Q: What does ML-r2SCAN give for CsY3F10 (Fm-3m)?
A: The IIR of the strongest band is 1449 km/mol.

Q: What does ML-r2SCAN+U and HSE06 give for Ce3FeP4O16 (P2)?
A: The IIR of the strongest band is 3000 km/mol.

Q: What does ML-r2SCAN give for Zr2Fe2InSb (I-42d)?
A: The IIR of the strongest band is 1671 km/mol.

Task: estimate the ML-r2SCAN+rVV10 and r2SCAN result for NaGa3H8 (Pmn2_1).
Answer: IIR of the strongest band 1233 km/mol